# Learned estimates of DFT results for materials that may not exist

Formula & Symmetry & Method & Result \\
\hline
In2SSc6 & Fm-3m, No. 225 & ML-r2SCAN+rVV10 & predicted band gap 0.0 eV \\
C15H7N5Se & P2_1, No. 4 & ML-r2SCAN & formation energy 0.2 eV atom⁻¹ \\